Estimated by a model fitted to DFT

Task: estimate the estimated r2SCAN+rVV10 result for hexagonal NbN (10-11) on a monoclinic In6S7 (001) substrate (remark: this method failed a lab check: work of separation).
Answer: ideal work of separation 2.66 J m⁻²

Q: What does estimated r2SCAN+rVV10 give for rhombohedral perovskite LaCuO3 (01-12) on an orthorhombic perovskite CaMnO3 (010) substrate (remark: this method failed a lab check: work of separation)?
A: The ideal work of separation is 3.74 J m⁻².

Q: What does estimated r2SCAN+rVV10 give for cubic Fe4N (111) on a cubic TbHg (111) substrate?
A: The ideal work of separation is 3.5 J m⁻².

Q: What does estimated r2SCAN+rVV10 give for hexagonal Zr (10-10) on a TiO2 (101) (I41/amd) substrate (remark: this method failed a lab check: work of separation)?
A: The ideal work of separation is 2.93 J m⁻².

Q: What does estimated r2SCAN+rVV10 give for Cmcm NiB(010) on I-4 Cu2ZnSnSe4(100) (remark: this method failed a lab check: work of separation)?
A: The ideal work of separation is 1.16 J m⁻².

Q: What does estimated r2SCAN+rVV10 give for cubic SrPd2 (110) on a rhombohedral LaAlO3 (01-12) substrate (remark: this method failed a lab check: work of separation)?
A: The ideal work of separation is 1.54 J m⁻².

Q: What does estimated r2SCAN+rVV10 give for RuB2 (110) covered by AgMg (110) (remark: this method has passed no lab check, and failed one on pairs that react)?
A: The ideal work of separation is 2.75 J m⁻².

Task: estimate the estimated r2SCAN+rVV10 result for monoclinic TaAs2 (20-1) on a rhombohedral NaN3 (01-12) substrate (remark: this method failed a lab check: work of separation).
Answer: ideal work of separation 0.38 J m⁻²

Task: estimate the estimated r2SCAN+rVV10 result for I4/mcm Ta2Si(101) on P-6m2 NbN(10-10).
Answer: ideal work of separation 3.65 J m⁻²

Q: What does estimated r2SCAN+rVV10 give for hexagonal LiPd (0001) on a FeB-type ZrGe (001) substrate?
A: The ideal work of separation is 2.61 J m⁻².

Q: What does estimated r2SCAN+rVV10 give for trigonal Sb2Te (0001) on a hexagonal YGa2 (11-20) substrate?
A: The ideal work of separation is 0.95 J m⁻².

Q: What does estimated r2SCAN+rVV10 give for β-DyH2 (111) on a hexagonal YCu5 (10-10) substrate?
A: The ideal work of separation is 1.98 J m⁻².

Task: estimate the estimated r2SCAN+rVV10 result for tetragonal LaOCl (001) on a hexagonal SrIn2P2 (0001) substrate.
Answer: ideal work of separation 0.54 J m⁻²

Task: estimate the estimated r2SCAN+rVV10 result for Ti2N (101) covered by Pd (111) (remark: this method has passed no lab check, and failed one on pairs that react).
Answer: ideal work of separation 4.1 J m⁻²

Task: estimate the estimated r2SCAN+rVV10 result for rhombohedral RbErS2 (0001) on a rhombohedral Th3N4 (01-15) substrate.
Answer: ideal work of separation 0.32 J m⁻²

Task: estimate the estimated r2SCAN+rVV10 result for hexagonal Tc (10-11) on a cubic ZrO2 (110) substrate (remark: this method failed a lab check: work of separation).
Answer: ideal work of separation 1.87 J m⁻²

Task: estimate the estimated r2SCAN+rVV10 result for R-3m RbLuSe2(11-20) on P63/mmc GaS(0001).
Answer: ideal work of separation 0.25 J m⁻²

Task: estimate the estimated r2SCAN+rVV10 result for monoclinic CuAl (11-2) on a rock-salt ThGe (100) substrate.
Answer: ideal work of separation 2.01 J m⁻²

Task: estimate the estimated r2SCAN+rVV10 result for hexagonal AlB2 (10-12) on an orthorhombic KAuO2 (010) substrate (remark: this method failed a lab check: work of separation).
Answer: ideal work of separation 1.05 J m⁻²

Q: What does estimated r2SCAN+rVV10 give for orthorhombic TiSi (110) on a hexagonal La (0001) substrate?
A: The ideal work of separation is 2.44 J m⁻².

Task: estimate the estimated r2SCAN+rVV10 result for Pb-ended PbTiO3 (100) covered by CuAu (101) (remark: this method failed a lab check: a work of adhesion's change between two substrates).
Answer: ideal work of separation 0.73 J m⁻²

Q: What does estimated r2SCAN+rVV10 give for Pm-3m PdCu3(100) on P6/mmm NdGa2(10-12)?
A: The ideal work of separation is 2.92 J m⁻².

Task: estimate the estimated r2SCAN+rVV10 result for HfGeO4 (112) covered by Ta (110) (remark: this method failed a lab check: a work of adhesion's change between two substrates).
Answer: ideal work of separation 3.09 J m⁻²

Task: estimate the estimated r2SCAN+rVV10 result for CsCl-type YAg (110) on a rhombohedral RbSmO2 (0001) substrate (remark: this method failed a lab check: work of separation).
Answer: ideal work of separation 0.29 J m⁻²